# ML estimates for possibly hypothetical materials (not calculations)

When SrBi<sub>2</sub>VO<sub>6</sub> [R-3, No. 148] is calculated with ML-r2SCAN+U shifted to the HSE06 gap, the direct absorption onset at α = 10 μm⁻¹ is 4.03 eV.

We ran ML-r2SCAN+rVV10 shifted to the HSE06 gap on K3Na2TlCl6 [C2/m] and found that its direct absorption onset at α = 10 μm⁻¹ is 5.33 eV.

We ran ML-r2SCAN+U shifted to the HSE06 gap on Mn<sub>3</sub>O<sub>2</sub>F<sub>4</sub> [P-1, No. 2] and found that its direct absorption onset at α = 10 μm⁻¹ is 1.87 eV.

We ran ML-r2SCAN+rVV10 shifted to the HSE06 gap on Fr<sub>2</sub>NbSeS<sub>2</sub> [C2/m, No. 12] and found that its direct absorption onset at α = 10 μm⁻¹ is 2.96 eV.